Values estimated by a neural network for real and hypothetical materials (not calculations).

Calculations on Cr2AcSi2 (I4/mmm) with ML-DFT (r2SCAN) yield an intraband plasma frequency of 2.61 eV.